Approximate values from a learned model for possibly hypothetical materials:

crystal; symmetry; method; result
Ti2MnGa; P4/mmm; ML-r²SCAN; plasma frequency 2.49 eV
InSiPS; Cmc2_1; ML-r2SCAN and r2SCAN+rVV10; static dielectric constant 14.3